In place of calculations or measurements, all entries below give a machine-learned model's estimate of what the named method would yield. Some random noise has been added.

Modelling CoSi2 on SiGe(110) with the Zn-on-Si substitution at the interface (remark: an idealized interface) with surrogate DFT-r2SCAN, one finds that the dopant segregation energy (positive if the dopant prefers the semiconductor interior to every interface site) is -0.8 eV.
Here the dopant segregation energy (best interface site relative to the semiconductor interior, negative if the interface is preferred) for N at an interstitial site at the interface between Li and Si(100) (remark: an idealized interface) is given by surrogate DFT-r2SCAN as about -1.9 eV.
Q: What is the surrogate DFT-HSE06 total binding energy for a vacancy decorated with two Mg and two S on adjacent substitutional sites in Si (remark: all defects neutral)? A: 7.91 eV.
Within surrogate DFT-HSE06, the sequential binding energy (energy with which the preformed neutral cluster holds one further neutral interstitial) for an interstitial Ti atom added to a cluster of one Ga substituted next to a vacancy in silicon-I comes to about 2.7 eV.
Going by surrogate DFT-r2SCAN, the segregation energy per dopant atom for an extra Ni atom between lattice sites at the boundary between Ge(100) and a film of amorphous Lu0.8Nb0.2O1.7 (remark: an idealized interface; a learned potential made the glass) should be -0.4 eV.
In the surrogate DFT-HSE06 description of Coᵢ–C_Si in diamond cubic Si (Fd-3m), the binding energy (positive if they attract) (between neutral defects) is 0.7 eV.
We consider the F-O pair (F_As–O_As) in zinc-blende GaAs (F4̄3m), for which the surrogate DFT-HSE06 binding energy (positive if they attract) (between neutral defects) is about 0.7 eV.
When substitutional Zn on the Si site at the SiGe(110) face beneath a layer of Zr5Ge3 (remark: an idealized interface) is treated with surrogate DFT-r2SCAN, the bulk-to-interface transfer energy (dopant energy at the best interface site minus that in the semiconductor) is -1.37 eV.
Note that the surrogate DFT-r2SCAN interface segregation energy for a substitutional In atom at the interface of Si(110) with an overlayer of Re (remark: an idealized interface) is about -1.60 eV.
The short answer is that the surrogate DFT-HSE06 association energy (neutral defects, energy released on pairing) for a nearest-neighbor As_S–Bi_S pair in zinc blende ZnS is about 1.3 eV.
Using surrogate DFT-r2SCAN, we find that the minimum segregation energy (interface minus semiconductor interior, at the most favourable site) for Mg substituting for Ge at the interface that Ge(110) forms with Nb3Ge (remark: an idealized interface) is -1.7 eV.
Based on surrogate DFT-r2SCAN, the segregation energy (best interface site versus semiconductor bulk, negative values favour pile-up) for Mg at a site normally held by Si at the VPd3 (relaxed from COD 2311010)/SiGe(100) interface (remark: an idealized interface) is estimated at -2.58 eV.
Q: What is the surrogate DFT-r2SCAN relaxed work of separation for LaGaO3(120) coated with Sn(100), with 5.4 S atoms per square nanometre at the boundary (remark: not checked against measurements)? A: 0.3 J/m2.
